Estimated by a model fitted to DFT

Sc on Zr's site next to interstitial Cr in monoclinic ZrO2 [P21/c] was studied in ML-estimated HSE06 (remark: shallow levels aren't counted), where its transition level below conduction band (+3/+2) equals 4.99 eV.
Within estimated HSE06, Hf on In's site next to S on O's site in bixbyite In2O3 [Ia-3] (remark: shallow levels aren't counted) is found to have a transition level below conduction band (+5/+3) of 2.06 eV.
Within ML-HSE06, In incorporated on the C sublattice complexed with interstitial C in 4H-silicon carbide [P6_3mc] (remark: shallow levels aren't counted) is found to have a transition level below conduction band (0/-1) of 0.88 eV.
Within ML-HSE06, C incorporated on the O sublattice complexed with Se incorporated on the N sublattice in disilicon dinitride oxide [Cmc2_1] (remark: shallow levels aren't counted) is found to have a transition level below conduction band (+1/0) of 4.39 eV.
Within surrogate HSE06, Al incorporated on the Y sublattice complexed with Ti incorporated on the Y sublattice in bixbyite yttria (remark: shallow levels aren't counted) is found to have a transition level below conduction band (+1/0) of 1.77 eV.
K incorporated on the In sublattice complexed with O incorporated on the P sublattice in zinc-blende indium phosphide was studied in surrogate HSE06 (remark: shallow levels aren't counted), where its transition level below conduction band (+1/0) equals 1.2 eV.
Within ML-estimated HSE06, Ta incorporated on the Hf sublattice complexed with the Mn interstitial in monoclinic hafnia (remark: shallow levels aren't counted) is found to have a transition level below conduction band (-1/-2) of 0.37 eV.
Zr incorporated on the Si sublattice complexed with the H interstitial in beta-silicon nitride [P6_3/m] was studied in surrogate HSE06 (remark: shallow levels aren't counted), where its transition level below conduction band (-1/-2) equals 0.62 eV.